| Formula | Functional | Remark | Effective workfunction Φ_eff [eV] |
|---|---|---|---|
| AgW on amorphous HfO2 | ML-DFT-r2SCAN | a learned potential made the glass; this method failed a lab check | 3.86 |